ML estimates for possibly hypothetical materials (not simulated directly).

According to ML-DFT-r2SCAN, Sr2CaBi2CuF14 (C2/c) has a separation between the lowest conduction band and the next one of the same spin of 0.0 eV.
According to ML-r2SCAN+U, CsMnC2NO8 (C2/m) has a separation between the lowest conduction band and the next one of the same spin of 0.0 eV.
At the ML-DFT-r2SCAN level, Ra2YbVO6 (Fm-3m) shows a separation between the lowest conduction band and the next one of the same spin of 0.8 eV.
According to ML-r2SCAN+U+rVV10, MgCoBr4 (R-3m) has a separation between the lowest conduction band and the next one of the same spin of 0.3 eV.
At the ML-r2SCAN+U level, Sr2CoNbO6 (P-1) shows a separation between the lowest conduction band and the next one of the same spin of 0.0 eV.
At the ML-r2SCAN+rVV10 level, CsTlCo2Cl8 (P-1) shows a separation between the lowest conduction band and the next one of the same spin of 0.0 eV.
At the ML-r2SCAN+rVV10 level, Na2CeSbS4 (P1) shows a separation between the lowest conduction band and the next one of the same spin of 0.1 eV.
According to ML-DFT-r2SCAN, NaCd3OsO6 (R-3c) has a separation between the lowest conduction band and the next one of the same spin of 0.0 eV.